crystal	space group	case	method	remark	result
ScVO3	P4/mmm	at 300 K	ML-DFT (r2SCAN)	-	volumetric heat capacity at constant volume 2.92 MJ/(m³ K)
Ho2GeO5	No. 164	-	ML-DD-r²SCANH with spin-orbit coupling	4f levels left out	DD-r²SCANH Eg(min. direct) − Eg(fundamental) 0.018 eV
Ni2Mn3Fe(TaO4)6	No. 1	-	ML-r²SCAN+U	-	transverse sound velocity 3.30 km s⁻¹
MnLiB5O10	No. 14	-	ML-DFT (r2SCAN)	-	vibrational free energy at 1000 K -63 meV/atom